ruthenium diboride-type RuB2 (210) with an Ir (001) overlayer by ML-r2SCAN+rVV10 (remark: this method failed a lab check) => interfacial cleavage energy 4.64 J m⁻²
Sr-terminated orthorhombic perovskite-type SrSnO3 (010) with a Pb (111) overlayer by ML-r2SCAN+rVV10 (remark: this method failed a lab check) => interfacial cleavage energy 0.52 J m⁻²
Cu(001) on Ti-ended Ti2AlC(0001) (211 MAX structure) by ML-r2SCAN+rVV10 (remark: this method failed a lab check) => interfacial cleavage energy 4.32 J m⁻²
β-NaFeO2-type LiGaO2 (100) with a Rh (001) overlayer by ML-r2SCAN+rVV10 (remark: this method failed a lab check) => interfacial cleavage energy 2.23 J m⁻²
valentinite-type Sb2O3 (100) with a Bi (0001) overlayer by ML-r2SCAN+rVV10 (remark: this method failed a lab check) => interfacial cleavage energy 0.19 J m⁻²
Mo-terminated A15-type Mo3Si (001) with a Bi (0001) overlayer by ML-r2SCAN+rVV10 (remark: this method failed a lab check) => interfacial cleavage energy 1.71 J m⁻²
CuAu(101) on LaPO4(010) (monazite structure) by ML-r2SCAN+rVV10 (remark: this method failed a lab check) => interfacial cleavage energy 0.56 J m⁻²
CoAl(110) on PbO(001) (litharge structure) by ML-r2SCAN+rVV10 (remark: this method failed a lab check) => interfacial cleavage energy 0.74 J m⁻²
scheelite-type BaWO4 (001) with a TiN (001) overlayer by ML-r2SCAN+rVV10 (remark: this method failed a lab check) => interfacial cleavage energy 0.73 J m⁻²
Re(0001) on CaCO3(10−14) (calcite structure) by ML-r2SCAN+rVV10 (remark: this method failed a lab check) => interfacial cleavage energy 0.81 J m⁻²
In(101) on C(110) (diamond structure) by ML-r2SCAN+rVV10 (remark: this method failed a lab check) => interfacial cleavage energy 2.47 J m⁻²
Bi(0001) on Bi2O3(010) (bismite structure) by ML-r2SCAN+rVV10 (remark: this method failed a lab check) => interfacial cleavage energy 0.30 J m⁻²
HfO2 (101) (tetragonal zirconia type) with a Cd (0001) overlayer by ML-r2SCAN+rVV10 (remark: this method failed a lab check) => interfacial cleavage energy 0.51 J m⁻²
andalusite-type Al2SiO5 (001) with a Pd (001) overlayer by ML-r2SCAN+rVV10 (remark: this method failed a lab check) => interfacial cleavage energy 1.04 J m⁻²
rock salt-type CaO (001) with a CuAu (101) overlayer by ML-r2SCAN+rVV10 (remark: this method failed a lab check) => interfacial cleavage energy 0.86 J m⁻²
Ti(0001) on BeAl2O4(101) (olivine structure) by ML-r2SCAN+rVV10 (remark: this method failed a lab check) => interfacial cleavage energy 2.48 J m⁻²